Output of a DFT surrogate for materials that may not exist:

ordered Rb0.5K1.5ZnSn (Pm) by ML-r2SCAN meta-GGA → effective mass of electrons 0.79 mₑ
Na2MgBr4 (Cmmm) by ML-r2SCAN meta-GGA → effective mass of electrons 0.34 mₑ
SrNa2F8 (C2/m) by ML-r2SCAN meta-GGA → effective mass of electrons 5.3 mₑ
W3Se2S4 (Cm) by ML-r2SCAN+rVV10 → effective mass of electrons 0.60 mₑ